Learned estimates of DFT results for materials that may not exist (not first-principles results):

Crystal; Space group; Method; Surface energy per unit area [J m⁻²]
cubic Ru2TaGa(110); Fm-3m, #225; ML-r²SCAN+rVV10; 3.03
trigonal La2Au4SnSb(01-13); P-3m1, #164; ML-r²SCAN; 0.81